{"formula": "F-43m ScPdSb(110)/Fm-3m lithium bromide (110) heterointerface", "xc": "ML-r²SCAN+rVV10 with HSE06 band edges", "Ec(ScPdSb) - Ec(LiBr) [eV]": -1.53}
{"formula": "R-3 MgPSe3(0001)/Pm-3m Ca3SnO(110) heterointerface, lattice match 2", "xc": "ML-r²SCAN+rVV10 with HSE06 band edges", "Ec(MgPSe3) - Ec(Ca3SnO) [eV]": 0.09}
{"formula": "P-3m1 SrZn2As2(0001)/Pm-3m potassium zinc fluoride (110) heterointerface", "xc": "ML-r²SCAN+rVV10 with HSE06 band edges", "Ec(SrZn2As2) - Ec(KZnF3) [eV]": -0.51}
{"formula": "Fm-3m LiF(100) on R-3c GaF3(01-12)", "xc": "ML-r²SCAN+rVV10 with HSE06 band edges", "Ec(LiF) - Ec(GaF3) [eV]": 5.85}